Learned estimates of DFT results (not simulated directly).

Within ML-r2SCAN+rVV10, amorphous Ta39Sc27Al24Hf10 oxide (remark: a learned potential made the glass) is found to have a mass density of 6.3 g cm⁻³.
Within ML-HSE, a (001) slab of ZrCoO(PO4) in P-1 (from the bulk band edges) is found to have an ionization energy of 7.4 eV.
the interface of Al0.9375Ga0.0625Sb with In0.875Al0.125Sb, pseudomorphic on In0.25Al0.75Sb(001) was studied in ML-HSE06 with spin–orbit coupling (remark: this method failed a lab check), where its valence band lineup (first layer measured from the second layer) equals -0.5 eV.
The point defect Vac(O) in MgZn4O5 in P3m1 (in the growth regime where the defect forms most readily) was studied in ML-r2SCAN with HSE06 band edges (remark: further charges may be stable), where its formation energy (EF = Eg/2) equals 0.4 eV.